IIRC the ML-estimated fundamental band gap of MnS₁.₉Se₀.₁ is around 2.4 electron volts.

IIRC the ML-estimated v_L of MnSi₂ is around 8.0 km s⁻¹.

IIRC the ML-estimated highest phonon frequency of H₂MgO₅W is around 2445 cm⁻¹.

IIRC the ML-estimated fundamental band gap of Cl₃HoO₉ is around 7.3 electron volts.